Machine-learning estimates, not calculations

Task: estimate the ML-estimated hybrid DFT (HSE06) result for Ba on Ga's site next to interstitial Cu in beta-Ga2O3 (C2/m) (remark: shallow levels aren't counted).
Answer: (0/+1) thermodynamic transition level above the valence band edge 2.28 eV

Task: estimate the ML-estimated hybrid DFT (HSE06) result for the complex formed by a substitutional Bi impurity at the C site and a substitutional N impurity at the C site in 4H-SiC (#186) (remark: shallow levels aren't counted).
Answer: (0/+2) thermodynamic transition level above the valence band edge 2.14 eV

Task: estimate the surrogate hybrid DFT (HSE06) result for Be on Ca's site next to S on F's site in CaF2 (Fm-3m) (remark: shallow levels aren't counted).
Answer: (+3/+4) thermodynamic transition level above the valence band edge 0.78 eV

Q: What does surrogate hybrid DFT (HSE06) give for the complex formed by a substitutional La impurity at the Hf site and an O self-interstitial in ferroelectric orthorhombic HfO2 (remark: shallow levels aren't counted)?
A: The (+1/+2) thermodynamic transition level above the valence band edge is 0.61 eV.

Q: What does ML-estimated hybrid DFT (HSE06) give for the complex formed by a substitutional C impurity at the La site and a substitutional Na impurity at the La site in hexagonal La2O3 (#164) (remark: shallow levels aren't counted)?
A: The (-7/-5) thermodynamic transition level above the valence band edge is 4.67 eV.

Q: What does ML-estimated hybrid DFT (HSE06) give for Cd on Ga's site next to Ga on N's site in wurtzite GaN (P63mc) (remark: shallow levels aren't counted)?
A: The (+1/+3) thermodynamic transition level above the valence band edge is 1.44 eV.

Q: What does ML-hybrid DFT (HSE06) give for the complex formed by a substitutional N impurity at the O site and a substitutional Y impurity at the Zn site in ZnO (remark: shallow levels aren't counted)?
A: The (0/+1) thermodynamic transition level above the valence band edge is 0.82 eV.

Q: What does estimated hybrid DFT (HSE06) give for the complex formed by a substitutional Zn dopant and H at an interstitial site in C (#227) (remark: shallow levels aren't counted)?
A: The (0/+1) thermodynamic transition level above the valence band edge is 0.71 eV.